Values estimated by a neural network:

formula	space group	case	functional	ionization energy [eV]
ZrTiO4	Cmmm	(010) surface plane	ML-r²SCAN	7.46
Na4CdTeO6	C2	(10-1) surface	ML-r²SCAN+rVV10	4.88
FeGa2S4	P-3m1	(10-12) surface	ML-r²SCAN+rVV10	4.92
La2CuSbS5	Ima2	(011) surface plane	ML-r²SCAN	5.26
Na5AuP2	P63/mmc	(20-23) surface plane	ML-r²SCAN	2.43
Ga2Si2O7	C2/c	(100) surface plane	ML-r²SCAN	8.56
Ti3SnO8	P-421m	(110) surface plane	ML-r²SCAN	7.83
NbO(PO4)	Pca21	(010) surface plane	ML-r²SCAN	8.79